# A fitted model's guesses (not simulated directly)

compound & method & remark & ideal work of separation (W$_{sep}$) [J/m2] \\
\hline
sodium oxide (111) covered by calcium(001) & ML-r2SCAN+rVV10 & this method failed a lab check & 0.43 \\